Values estimated by a neural network for possibly hypothetical materials

1. Ti₂Al [I4/mmm]: ML-r²SCAN+rVV10 bulk modulus 117 GPa
2. HfF₄ (hafnium fluoride) [P2₁/c], S replacing F: ML-r²SCAN with HSE06 band edges (remark: further charges may be stable) transition level above valence band (0/-1) 5.24 eV
3. Rb₃Sb (trirubidium antimonide) [P6₃/mmc]: ML-r²SCAN+rVV10 mean lattice thermal conductivity with one isotope of each element at 300 K by the Boltzmann equation in r2SCAN 0.51 W/(m K)
4. Cu₂ZnGeTeS₃ [Cm], Ni replacing Ge: an ML model of the study of a defect (r²SCAN, against HSE06's band edges) (remark: further charges may be stable) defect's formation energy in mid-gap, under the growth that favours it 1.11 eV
5. junction between β-Ga₂O₃ and β-Al₀.₅In₀.₂₅Sc₁.₂₅O₃ (substrate: β-Ga₂O₃(001)): an ML model of a dielectric-dependent hybrid with spin–orbit coupling (remark: this method failed a lab check) hole barrier from the first layer into the second 0.05 eV
6. YAl₂SbO₈ [Cmmm], calculated at 300 K: ML-DFT-r2SCAN isotopically pure lattice thermal conductivity 13.8 W/(m K)
7. KLaMo2O8 [C2/m]: ML-DFT-r2SCAN estimated band gap 4.06 eV
8. Cu2Ni6Pd [C2/m], (111) surface: ML-DFT-r2SCAN surface energy 1.95 J/m²
9. Ca₄Hf₃TiO₁₂ [P4/mmm]: ML-DFT-HSE06 (remark: without LO-TO splitting) top optical phonon 850 cm⁻¹
10. TaV2Fe15Mo4W2 [I4/mmm]: ML-DFT-r2SCAN shear modulus 93 GPa
11. Fe₉Te₂Pd₃PtAu₃ [P4₂/mmc]: ML-DFT-r2SCAN estimated band gap 0.00 eV
12. largely disordered BeW/HfO₂ interface: ML-DFT-r2SCAN (remark: a learned potential made the glass; this method failed a lab check) effective work function 3.88 eV
13. amorphous silicon lutetium oxide (Si₀.₉₆Lu₀.₀₄O₁.₉₈): ML-r²SCAN with HSE06's shift (remark: a learned potential made the glass; this method failed a lab check) estimated Tauc gap 7.44 eV
14. ReAg₆Ge₄ [R3̄m], Ag_Ge + Ge_Ag antisite pair, charge: 0: ML-DFT-r2SCAN energy to exchange two nearby atoms 0.33 eV
15. Li₃RaP₂ [C2/m]: ML-DFT-r2SCAN electronic permittivity 7.22
16. V₃Bi/ZrO₂ interface: ML-DFT-r2SCAN (remark: a learned potential made the glass; this method failed a lab check) effective work function 4.11 eV